Output of a DFT surrogate for known or invented materials (not first-principles results)

[ML-r²SCAN] amorphous Si43Sb23Se34 (remark: a learned potential made the glass): static k value = 13.5
[ML-r2SCAN+rVV10, quasi-harmonic to first order] AgP2SbTe6 (R-3): direction-averaged linear expansion coefficient αL(300 K) computed with the r2SCAN functional = 16.2 ppm/K
[ML-HSEsol] BaSr2Al12S21 (Cc) (remark: without LO-TO splitting): maximum zone-center phonon frequency (no LO-TO splitting) = 561 cm^-1
[ML-r2SCAN+rVV10 with HSE06 band edges] PdTe2–PbI2 monolayer interface (remark: this method failed a lab check): electron injection barrier = 0.51 eV
[an ML model of the study of a defect (r2SCAN+rVV10, against HSE06's band edges)] CdTe5Zn4 (P3m1), F_Te (remark: further charges may be stable): mid-gap defect formation energy in the most favourable chemical-potential limit = 1.53 eV
[ML-GGA-PBEsol] K2Cr2NpS6 (C2/m): K0 = 46.0 GPa
[ML-r2SCAN+U] Bi2ZnVO6 (P4mm): effective mass of electrons = 0.77 m_0
[ML-r2SCAN+rVV10] FeI2 bilayer (remark: this method failed a lab check): ideal work of separation = 0.216 J/m2
[ML-HSE06] La2Bi2Ti3O12 (Fmm2), (010) surface, from the bulk band edges: ionization energy = 7.00 eV
[ML-r²SCAN] SrFe2O4 (I422), (101) surface, from the bulk band edges: ionization energy = 5.30 eV
[ML-r2SCAN with HSE06 band edges] interface between ScB12 and BeTe (110) (remark: this method failed a lab check): electron injection barrier = 1.42 eV
[ML-HSE06] GeO6PdSe (P312): predicted bandgap energy = 3.18 eV
[ML-r2SCAN+rVV10] Ba2ZnSb2 (010)/IrF3 (10-11) interface (remark: this method failed a lab check): work of separation W_sep = 2.51 J/m2
[ML-r2SCAN+rVV10] AgCl4Rb (C2/c): ΔEf = -1.11 eV atom⁻¹
[ML-r2SCAN+rVV10 with HSE06 band edges] YPtSb (100) on top of hexagonal MoTe2 (0001): valence-band offset (YPtSb minus MoTe2) = 1.14 eV
[ML-HSE06] Cu2CdGeTe4 (I-4): predicted bandgap energy = 0.63 eV